A fitted model's guesses for known or invented materials (not first-principles results).

[ML-DFT (r2SCAN)] YTiGa (space group P4/nmm): imaginary part of the interband dielectric function at 1.5 eV = 22.1
[ML-DFT (r2SCAN)] Nb₁₂Fe₃Ta (space group Pmma): imaginary part of the interband dielectric function at 1.5 eV = 44.5
[ML-DFT (r2SCAN)] ErPd₃Zn₂ (space group P6₃/mmc): imaginary part of the interband dielectric function at 1.5 eV = 14.1
[ML-DFT (r2SCAN)] LaAuIn₅ (space group P4/mmm): imaginary part of the interband dielectric function at 1.5 eV = 30.6
[ML-DFT (r2SCAN)] BaMg3In6Ir3Pd2 (space group P42/nnm): imaginary part of the interband dielectric function at 1.5 eV = 19.5
[ML-DFT (r2SCAN)] AuNiCoSe₄ (space group Imma): imaginary part of the interband dielectric function at 1.5 eV = 19.0
[ML-DFT (r2SCAN)] Hf3Zr3ZnSb2 (space group P-62m): imaginary part of the interband dielectric function at 1.5 eV = 26.7
[ML-DFT (r2SCAN)] Y₂CoTi₂N₅ (space group Cmcm): imaginary part of the interband dielectric function at 1.5 eV = 7.5
[ML-DFT (r2SCAN)] YNi₅B₂ (space group Immm): imaginary part of the interband dielectric function at 1.5 eV = 33.9
[ML-DFT (r2SCAN)] Cu₇NiAg₂Pd₃₀ (space group P4/mmm): imaginary part of the interband dielectric function at 1.5 eV = 23.9
[ML-DFT (r2SCAN)] Mg₄Pd₃Zn (space group P4/mmm): imaginary part of the interband dielectric function at 1.5 eV = 12.8
[ML-DFT (r2SCAN)] MoRuIrSi (space group F4̄3m): imaginary part of the interband dielectric function at 1.5 eV = 19.6